* Ca7GaGe7N15 (P-3m1, trigonal): ML-r2SCAN hole mass 1.56 mₑ
* amorphous S-Si (31 at.% Si, balance S): ML-r2SCAN with HSE06's shift (remark: a learned potential made the glass; this method failed a lab check) estimated Tauc-plot optical bandgap 3.49 eV
* SrZn2N2 (P-3m1, trigonal), neutral nitrogen-site vacancy, N-rich growth conditions: ML-r2SCAN ΔE_f 2.00 eV
* Ba2SrB6O12 (R-3c): ML-r2SCAN optical dielectric constant 2.65
* a-Al2O3 with a MnTi metal gate: ML-r2SCAN (remark: a learned potential made the glass) work of adhesion W_ad for rigid separation 3.31 J/m^2
* double perovskite Ca2ScSbO6, lithium replacing calcium: ML-r2SCAN with HSE06 band edges (remark: further charges may be stable) acceptor ionization energy (0/-1) 1.11 eV
* KHf2N3 (P-3m1), (0001) surface: ML-r2SCAN+rVV10 ionisation energy 1.21 eV
* cubic RuAl(100)/rhombohedral LaSb5O12(10-14): ML-r2SCAN+rVV10 with HSE06 band edges (remark: this method failed a lab check) n-SBH 1.46 eV
* Mn2ScSbO6 (C2/c, monoclinic): ML-r2SCAN+U CBM effective mass 0.44 mₑ
* BaCaGa3 (Cmcm), (102) surface: ML-r2SCAN E_ads(S) from r2SCAN -2.47 eV
* Be5Au deposited on AlGaN2(000-1): ML-r2SCAN with HSE06 band edges (remark: this method failed a lab check) n-SBH 1.77 eV
* Al7Cr4Ag21Ge17 (Pnma, orthorhombic): ML-r2SCAN bulk elastic modulus 86 GPa
* monoclinic As2Te3(001) grown on rhombohedral NiS(02-21): ML-r2SCAN+rVV10 (remark: this method failed a lab check) ideal work of separation 0.65 J/m^2
* HfH2 deposited on GaP(001): ML-r2SCAN with HSE06 band edges (remark: this method failed a lab check) n-SBH 0.95 eV
* Sc3SiS2 (Immm), (010) surface: ML-r2SCAN E_vac − E_F 3.31 eV
* Cd2ZnSe3 (P1, triclinic): ML-evGW0 estimated energy gap 2.18 eV
* Sr2TiO4 (Fd-3m, cubic): ML-r2SCAN+rVV10 CBM effective mass 1.31 mₑ
* TlGe2PTe4 (R3m, rhombohedral), phosphorus-site vacancy: ML-HSE06 (remark: further charges may be stable) acceptor ionization energy (0/-1) 0.07 eV
* C15 PrPt2(100) grown on cubic PtAl(100): ML-r2SCAN+rVV10 (remark: this method failed a lab check) ideal work of separation 2.97 J/m^2
* MgSi2O2(PO4)2 (Fdd2, orthorhombic): ML-r2SCAN CBM effective mass 0.54 mₑ
* CaGa2P2 (R-3m, rhombohedral): ML-HSE06 estimated energy gap 0.57 eV
* C12H12CoF10O2 (Aea2): ML-r2SCAN+rVV10 hole mass 22.5 mₑ
* Al0.5In0.5As/Ga0.4375In0.5625N heterojunction (substrate: AlSb(001)): ML-HSE06 with spin–orbit coupling (remark: this method failed a lab check) conduction band offset (second layer relative to the first layer) -0.63 eV
* Ni4B3 on ZnO(0001): ML-r2SCAN specific interfacial energy 1.32 J/m^2